{"formula": "bilayer CaPSe3", "xc": "ML-r2SCAN+rVV10", "remark": "this method failed a lab check", "work of separation W_sep [J/m^2]": 0.215}
{"formula": "ZrNi2Ga on a c-BN(001) substrate", "xc": "ML-r2SCAN with HSE06 band edges", "remark": "this method failed a lab check", "n-type Schottky barrier [eV]": 3.15}